- tetragonal Ga₁₆HgSn₇Si₈P₃₂ [I4̄, no. 82]: ML-r2SCANh estimated VBM–CBM gap 1.07 eV
- amorphous Hf₀.₇Si₀.₁₃Zr₀.₁₂Zn₀.₀₅O₁.₉₅: ML-r2SCAN+rVV10 (remark: a learned potential made the glass) E_form -3.54 eV/atom
- CaCN2 [R-3m], interstitial H, in the growth that favours it most: ML-r2SCAN with HSE06 band edges (remark: further charges may be stable) midgap formation energy 2.17 eV
- trigonal gallium orthovanadate [P3₁21, no. 152], Fe_V center: ML-DFT-HSE06 (remark: further charges may be stable) acceptor ionization energy (0/-) 2.66 eV
- cubic BeSe(110) covered by antifluorite Na₂O(111): ML-r2SCAN+rVV10 (remark: this method failed a lab check) work per unit area to separate the interface into two free surfaces 0.23 J/m2
- K(110) deposited on Mo₂C(110): ML-r2SCAN+rVV10 (remark: this method failed a lab check) reversible work per unit area to separate the interface into two free surfaces 1.18 J/m2
- amorphous Zn49In44Sb7 oxide: ML-r2SCAN+rVV10 (remark: a learned potential made the glass) E_form -1.67 eV/atom
- RuAl(110) deposited on Nb₂O₅(111): ML-r2SCAN+rVV10 with HSE06 band edges E_c − E_F at the interface 0.55 eV
- amorphous As40Si18P9Te33: ML-r2SCAN+rVV10 (remark: a learned potential made the glass) E_form 0.08 eV/atom
- CsInCl4 [I41/a]: ML-r2SCAN+rVV10 average electron effective mass 0.64 m_0
- Sc7Te [Cmcm], neutral Te vacancy, Te-rich: ML-DFT-r2SCAN ΔE_f 4.10 eV
- tetragonal zinc gallium sulfide [I4̄, no. 82]: ML-r2SCANh (remark: without LO-TO splitting) highest-frequency Γ mode without LO–TO splitting 373 cm-1